Surrogate-model predictions

## F-43m ScPdSb(100) on P42/mnm MgF2(110)
ML-estimated r²SCAN+rVV10 results
work of separation per unit area: 0.68 J/m^2

## P-6m2 WN(10-10) on I-42d MgGeP2(101)
ML-estimated r²SCAN+rVV10 results
remark: this method failed a lab check: work of separation
work of separation per unit area: 1.01 J/m^2

## NbB2(10-11) on a KH(100) substrate
ML-estimated r²SCAN+rVV10 results
remark: this method failed a lab check: work of separation
work of separation per unit area: 0.8 J/m^2

## Te2O5(10-1) on a K2Se(111) substrate
ML-estimated r²SCAN+rVV10 results
work of separation per unit area: 0.67 J/m^2

## TiSi(110) on a Bi12SiO20(110) substrate
ML-estimated r²SCAN+rVV10 results
remark: this method failed a lab check: work of separation
work of separation per unit area: 1.84 J/m^2

## NbAs(001) on a hexagonal Co(10-11) substrate
ML-estimated r²SCAN+rVV10 results
work of separation per unit area: 4.66 J/m^2

## Pm-3m LiTl(100) on P63mc CdBr2(0001) [4H polytype]
ML-estimated r²SCAN+rVV10 results
remark: this method failed a lab check: work of separation
work of separation per unit area: 0.6 J/m^2

## Fe3Al(110) on a Sn(101) substrate
ML-estimated r²SCAN+rVV10 results
work of separation per unit area: 2.48 J/m^2

## Li2S(111) on an InN(0001)B substrate
ML-estimated r²SCAN+rVV10 results
work of separation per unit area: 1.37 J/m^2

## TiAl3(001) on a Cs2Se3(010) substrate
ML-estimated r²SCAN+rVV10 results
remark: this method failed a lab check: work of separation
work of separation per unit area: 1.55 J/m^2

## BeSe(110) on a BaF2(110) substrate
ML-estimated r²SCAN+rVV10 results
work of separation per unit area: 0.28 J/m^2

## AlGaN2(010) [wurtzite (10-10)] on a K3Sb(0001) substrate
ML-estimated r²SCAN+rVV10 results
work of separation per unit area: 1.12 J/m^2

## In(110) on a V(100) substrate
ML-estimated r²SCAN+rVV10 results
work of separation per unit area: 2.98 J/m^2

## Zr5Al3C(10-10) on an Ac(100) substrate
ML-estimated r²SCAN+rVV10 results
work of separation per unit area: 2.12 J/m^2

## Pm-3m ZrRh3(110) on Pm-3m ErMg(110)
ML-estimated r²SCAN+rVV10 results
work of separation per unit area: 4.41 J/m^2

## P-3m1 SrZn2As2(0001) on Cmc21 Si2N2O(110)
ML-estimated r²SCAN+rVV10 results
work of separation per unit area: 1.3 J/m^2

## Sb2Te(0001) on a BaMg2P2(0001) substrate
ML-estimated r²SCAN+rVV10 results
remark: this method failed a lab check: work of separation
work of separation per unit area: 0.58 J/m^2

## P63/mmc Mg(0001) on I41/a CaWO4(001)
ML-estimated r²SCAN+rVV10 results
remark: this method failed a lab check: work of separation
work of separation per unit area: 0.54 J/m^2

## Fd-3m SrPd2(100) on Fm-3m Co2FeAl(110)
ML-estimated r²SCAN+rVV10 results
work of separation per unit area: 2.77 J/m^2

## YIr2(100) on a TiGa3(112) substrate
ML-estimated r²SCAN+rVV10 results
work of separation per unit area: 3.75 J/m^2

## P-6m2 TaN(11-20) on Cmcm VB(010)
ML-estimated r²SCAN+rVV10 results
work of separation per unit area: 5.21 J/m^2

## SrF2(111) on a TbN(100) substrate
ML-estimated r²SCAN+rVV10 results
work of separation per unit area: 0.61 J/m^2

## Zr3Te(100) on a Sr2Ta2O7(010) substrate
ML-estimated r²SCAN+rVV10 results
remark: this method failed a lab check: work of separation
work of separation per unit area: 1.48 J/m^2

## Cu(111) on a FeRh(110) substrate
ML-estimated r²SCAN+rVV10 results
work of separation per unit area: 3.59 J/m^2

## Yb(110) on a monoclinic MoO2(10-1) substrate
ML-estimated r²SCAN+rVV10 results
work of separation per unit area: 2.21 J/m^2

## NbIr(101) on a KZnF3(100) substrate
ML-estimated r²SCAN+rVV10 results
remark: this method failed a lab check: work of separation
work of separation per unit area: 1.86 J/m^2

## Fd-3m PrPt2(110) on Fd-3m YIr2(110)
ML-estimated r²SCAN+rVV10 results
work of separation per unit area: 4.53 J/m^2

## Pt2Ge3(100) on a TbZn(110) substrate
ML-estimated r²SCAN+rVV10 results
work of separation per unit area: 3.03 J/m^2

## R-3m SrNiF6(11-20) on R-3c NaNO3(11-20)
ML-estimated r²SCAN+rVV10 results
work of separation per unit area: 0.75 J/m^2

## TiAl(110) on a MnF2(100) substrate
ML-estimated r²SCAN+rVV10 results
remark: this method failed a lab check: work of separation
work of separation per unit area: 1.54 J/m^2

## HfB2(10-11) on a CuAlTe2(110) substrate
ML-estimated r²SCAN+rVV10 results
remark: this method failed a lab check: work of separation
work of separation per unit area: 1.53 J/m^2

## LaPd3(110) on a rhombohedral GeTe(11-20) substrate
ML-estimated r²SCAN+rVV10 results
remark: this method failed a lab check: work of separation
work of separation per unit area: 2.41 J/m^2